At the ML-HSE level, the (010) surface of AlNbO4 (#15) (from the bulk band edges) shows an ionization energy of 8.86 eV.
At the ML-r²SCAN level, the (100) surface of N12OP6Zn4 (#217) (from the bulk band edges) shows an ionization energy of 6.76 eV.